Output of a DFT surrogate for possibly hypothetical materials.

crystal; symmetry; functional; reflectance at a wavelength of 450 nm [%]
BaSrYInGaCu2; P-62m; ML-r²SCAN; 42.6